Machine-learning estimates for materials that may not exist (not calculations)

ML-r2SCAN run on ZnMoZrCa (space group #3) finished: reflectivity at the dip wavelength = 50.2 %
ML-r2SCAN run on Zn3Si2Al3 (space group #63) finished: reflectivity at the dip wavelength = 67.3 %